Estimated by a model fitted to DFT

According to surrogate r2SCAN+rVV10, a film of In(101) (I4/mmm) on LaCrO3(110) (Pnma) (remark: this method failed a lab check: work of separation) has a work of separation of 0.99 J/m2. According to surrogate r2SCAN+rVV10, a film of Hf2Si(001) (I4/mcm) on TlBiTe2(10-14) (R-3m) (remark: this method failed a lab check: work of separation) has a work of separation of 2.52 J/m2. At the surrogate r2SCAN+rVV10 level, a film of Au(100) (Fm-3m) on AgCuS(010) (Cmcm) (remark: this method failed a lab check: work of separation) shows a work of separation of 1.32 J/m2. According to surrogate r2SCAN+rVV10, Pd(001) on Li2O(111) (antifluorite structure) (remark: this method failed a lab check: a work of adhesion's change between two substrates) has a work of separation of 0.99 J/m2. At the surrogate r2SCAN+rVV10 level, a film of HfMo2(110) (Fd-3m) on KCl(100) (Fm-3m) (remark: this method failed a lab check: work of separation) shows a work of separation of 0.86 J/m2. According to surrogate r2SCAN+rVV10, the interface between Pt(001) and Al-terminated AlB2(0001) (aluminium diboride structure) (remark: this method has passed no lab check, and failed one on pairs that react) has a work of separation of 5.86 J/m2. According to surrogate r2SCAN+rVV10, I4/mmm La2BiO2(103) on Pm-3m MgAu(111) has a work of separation of 1.26 J/m2. According to surrogate r2SCAN+rVV10, a film of TeO3(01-12) (R-3c) on HfO2(001) (P42/nmc) has a work of separation of 2.24 J/m2. At the surrogate r2SCAN+rVV10 level, a film of Ni3Sn4(001) (C2/m) on Li3P(0001) (P63/mmc) (remark: this method failed a lab check: work of separation) shows a work of separation of 0.87 J/m2. According to surrogate r2SCAN+rVV10, a film of VP(10-10) (P63/mmc) on Nb2GaC(0001) (P63/mmc) has a work of separation of 3.98 J/m2. According to surrogate r2SCAN+rVV10, a film of NbGa3(001) (I4/mmm) on Zr5Te4(100) (I4/m) has a work of separation of 1.19 J/m2. At the surrogate r2SCAN+rVV10 level, Pmmn TaNi3(001) on I4/mcm Ta2Ni(110) shows a work of separation of 5.52 J/m2. At the surrogate r2SCAN+rVV10 level, Pm-3m TmTl(111) on P6/mmm AlB2(0001) shows a work of separation of 2.82 J/m2. At the surrogate r2SCAN+rVV10 level, a film of ZrH2(101) (I4/mmm) on BaTiO3(110) (P4mm) (remark: this method failed a lab check: work of separation) shows a work of separation of 1.45 J/m2. At the surrogate r2SCAN+rVV10 level, a film of V3S(110) (I-42m) on Sr4As2O(001) (I4/mmm) (remark: this method failed a lab check: work of separation) shows a work of separation of 1.04 J/m2. At the surrogate r2SCAN+rVV10 level, a film of MgGeAs2(001) (I-42d) on ZnIn2Te4(100) (I-4) shows a work of separation of 1.23 J/m2.